Values estimated by a neural network for possibly hypothetical materials (not calculations):

Compound	Method	Remark	Hole barrier [eV]
LiI(100) (Fm$\bar{3}$m) with a Ni$_3$S$_2$(10$\bar{1}$1) (R32) overlayer	ML-r2SCAN+rVV10 with HSE06 band edges	this method failed a lab check	1.8
P63/mmc C(0001) on R-3m ScAlCO(01-12)	ML-r2SCAN+rVV10 with HSE06 band edges	this method failed a lab check	-0.1
P63/mmc Ti2GaC(0001) on I41/a ZrGeO4(001)	ML-r2SCAN+rVV10 with HSE06 band edges	this method failed a lab check	4.8
LaNbO$_4$(010) (C2/c) with a FeRh(110) (Pm$\bar{3}$m) overlayer	ML-r2SCAN+rVV10 with HSE06 band edges	this method failed a lab check	4.2
Mg$_2$Sn(110) (Fm$\bar{3}$m) with an Al(111) (Fm$\bar{3}$m) overlayer	ML-r2SCAN+rVV10 with HSE06 band edges	this method failed a lab check	0.0
GaN(0001)A (P6$_3$mc) with a TiB$_2$(0001) (P6/mmm) overlayer, lattice match 3	ML-r2SCAN+rVV10 with HSE06 band edges	this method failed a lab check	2.0
GaGeTe(0001) (R$\bar{3}$m) with a ScB$_2$(0001) (P6/mmm) overlayer	ML-r2SCAN+rVV10 with HSE06 band edges	this method failed a lab check	0.2
Nd$_2$O$_3$(01$\bar{1}$1) (P$\bar{3}$m1) with a Ti(10$\bar{1}$0) (P6$_3$/mmc) overlayer	ML-r2SCAN+rVV10 with HSE06 band edges	this method failed a lab check; 4f levels left out	4.2